Machine-learning estimates, not calculations

With ML-estimated r²SCAN+rVV10, we obtain for hexagonal NbSe2(0001) deposited on body-centered cubic W(111) a separation work of 2.3 J m-2. With ML-estimated r²SCAN+rVV10, we obtain for fcc Cu(111) deposited on δ-TaNi3(001) a separation work of 4.1 J m-2. Calculations on tetragonal CdGeAs2(101) deposited on cubic PbF2(110) with ML-estimated r²SCAN+rVV10 yield a separation work of 0.4 J m-2. Calculations on V(110) on Si-ended Mo5Si3(110) (W5Si3 structure) with ML-estimated r²SCAN+rVV10 (remark: this method has passed no lab check, and failed one on pairs that react) yield an ideal work of separation (W_sep) of 4.9 J m-2. With ML-estimated r²SCAN+rVV10, we obtain for hexagonal AuSn(0001) deposited on cubic antiperovskite Sr3BiN(100) (remark: this method failed a lab check: work of separation) a separation work of 1.6 J m-2. With ML-estimated r²SCAN+rVV10, we obtain for Cmcm YGe(001) on Pm-3n Nb3Pt(110) a separation work of 3 J m-2. Calculations on hexagonal WN(10-10) deposited on cubic LaPt2(111) with ML-estimated r²SCAN+rVV10 yield a separation work of 2.3 J m-2. Calculations on cubic ZrC(100) deposited on cubic Cs2PbCl6(100) with ML-estimated r²SCAN+rVV10 (remark: this method failed a lab check: work of separation) yield a separation work of 0.3 J m-2. Calculations on cubic NbRuSb(100) deposited on tetragonal InGaSb2(112) [zincblende (110)] with ML-estimated r²SCAN+rVV10 yield a separation work of 1.5 J m-2. With ML-estimated r²SCAN+rVV10, we obtain for Cmcm VB(010) on P63/mmc Ti2InN(0001) a separation work of 5.5 J m-2. With ML-estimated r²SCAN+rVV10, we obtain for the Cu3Au(111)–TaSi2(10−11) (C40 structure) interface (remark: this method has passed no lab check, and failed one on pairs that react) an ideal work of separation (W_sep) of 3 J m-2. With ML-estimated r²SCAN+rVV10, we obtain for γ-Ni(111) deposited on cubic SrHg(100) a separation work of 2.5 J m-2.